Estimates, from a fitted model

Chapter 3 focuses on Lu0.9Ru3.3Fe2.7Sn6, with an ML-estimated polycrystalline bulk modulus of 110 GPa. For comparison, BiI0.17Br0.83 has an ML-estimated forbidden gap of 0.09 eV. The ML-estimated band gap shown by N5Sr5Ta is 1.71 electronvolts. For comparison, DyEu2LiO11S2 has an ML-estimated bandgap of 3.12 electron volts.